Values estimated by a neural network for known or invented materials (not calculations):

compound, space group, case, functional, phonon thermal conductivity [W m⁻¹ K⁻¹]
Ca₄HfS₅O₁₅, P2₁, temp. 300 K, ML-r²SCAN, 1.11